A fitted model's guesses:

Formula, Symmetry, Method, Remark, Result
K0.5Ag0.5TaO3/NaSbO3 on LaAlO3(001), -, an ML model of a dielectric-dependent hybrid + SOC, this method failed a lab check, ΔE_c (second layer relative to the first layer) -0.70 eV
RbBiMo3O8, P63mc, ML-r2SCAN+U, -, modulus of rigidity (G) 40.6 GPa
amorphous W0.46Sn0.35Si0.19Ox, -, ML-DFT-r2SCAN, a learned potential made the glass, ε(0) 9.4
InGaP (31.25% In)/HgMgS (12.5% Hg) heterojunction (substrate: GaAs(110)), -, ML-HSE06 + SOC, this method failed a lab check, ΔE_v (first layer relative to the second layer) 1.66 eV